| formula | symmetry | theory | electronic contribution to the dielectric constant |
|---|---|---|---|
| Sn₂SiS₆ | Ibam | ML-HSE06 | 4.77 |
| CsLuCdTe3 | Cmcm | ML-HSE06 | 5.99 |
| Pu7Mn7WO2F43 | P-1 | ML-HSE06 | 2.71 |
| K2Mg3TeAu4S8 | P1 | ML-HSE06 | 4.97 |
| NbOAt2 | C2 | ML-r2SCAN and r2SCAN+rVV10 | 8.3 |
| Zn10In17TcAu3O39 | P21 | ML-r²SCAN | 5.04 |
| Ca3WO6 | R3 | ML-r²SCAN | 3.86 |
| LiHoS₂ (lithium holmium sulfide) | R3̄m | ML-r²SCAN | 5.33 |